Estimates from a network trained on simulations (not simulated directly)

Q: What does ML-r2SCAN give for Rh2Se3 [P-31c]?
A: The shear modulus is 54 GPa.

Task: estimate the ML-r²SCAN+rVV10 result for amorphous La56Si29Ti15 oxide (remark: a learned potential made the glass).
Answer: per-atom formation energy -3.53 eV per atom